All results below come from a machine-learned surrogate that estimates what the named method would give; none is a calculation or measurement. Some random noise has been added.

As for a complex of Re on a lattice site and a Na interstitial in Si (elemental silicon), the binding energy E_b (neutral defects, positive = bound) with estimated HSE06 hybrid DFT comes out at 1.84 eV.
Estimated neutral-interstitial binding energy for an extra N atom between lattice sites bound to a dopant-vacancy complex of composition BV in diamond cubic Si (Fd-3m) (estimated HSE06 hybrid DFT): 4.58 eV.
Evaluating the pairing energy for neutral pair from neutral constituents (positive if bound) for a complex of a Ni interstitial defect and an Ag interstitial defect in zinc-blende SiGe (ordered arrangement of the alloy atoms) with estimated HSE06 hybrid DFT gives about 0.6 eV.
The table lists the estimated r2SCAN meta-GGA segregation energy (best interface site versus semiconductor bulk, negative values favour pile-up) for As occupying one Si site placed at the Os-on-Si(110) interface (remark: an idealized interface) as about -0.6 eV.
For the binding energy (positive if they attract) (between neutral defects) of In on B's site next to Si on B's site in BN (F-43m), estimated HSE06 hybrid DFT yields 0.5 eV.
For the N-on-Ge substitution at the junction of MnSi and Ge(100) (remark: an idealized interface), the estimated r2SCAN meta-GGA segregation energy (best interface site versus semiconductor bulk, negative values favour pile-up) is about -2.16 eV.
With estimated HSE06 hybrid DFT, the binding energy E$_{b}$ for neutral defects (positive = bound) for the complex formed by the nickel interstitial and a substitutional germanium impurity at the silicon site in sinoite (disilicon dinitride oxide) is 1.1 eV.
Estimated HSE06 hybrid DFT predicts the binding energy E$_{b}$ (neutral pair from neutral constituents, > 0 is attractive) for the Zr$_{\mathrm{Ge}}$–Cu$_{\mathrm{i}}$ pair in α-germanium to be about 2.4 eV.
System: the interface between Pd(001) and SrMoO3(110) (cubic perovskite structure) containing F at an areal density of 3.4 nm^-2 (remark: this method has passed no lab check, and failed one on pairs that react); functional: estimated r2SCAN+rVV10; relaxed work of separation (cost per unit area of detaching the film, with the impurity on the more favourable face): about 0.9 J/m^2.
In this work, the interface segregation energy for the Cr interstitial in the interfacial region of YSb/Si(100) (remark: an idealized interface) at the estimated r2SCAN meta-GGA level is -1.4 eV.
For substitutional C on the Si site at the interface between Mo and Si(110) (remark: an idealized interface), the minimum segregation energy (interface minus semiconductor interior, at the most favourable site) at the estimated r2SCAN meta-GGA level of theory is -0.7 eV.
Density functional theory with estimated r2SCAN meta-GGA puts the work of adhesion (energy per area to part the interface into relaxed surfaces, leaving the impurity where the energy is lower) for TaN(110) (rock salt structure) covered first with Zr impurities at 7.3e14 cm⁻² and then with NiAl(110) (remark: not checked against measurements) at 3.1 J/m^2.
For the separation energy per unit area (after relaxation, impurity kept on the side that minimizes the energy) of Zr(0001) in contact with Hf-terminated HfB2(0001) (aluminium diboride structure) across an interface containing 6.7e14 Zr atoms per square centimetre (remark: not checked against measurements), estimated r2SCAN meta-GGA yields 3.9 J/m^2.
Our estimated HSE06 hybrid DFT estimate of the binding energy (positive if they attract) (between neutral defects) for interstitial H next to interstitial Ti in zinc-blende AlAs (F-43m) is 2.2 eV.
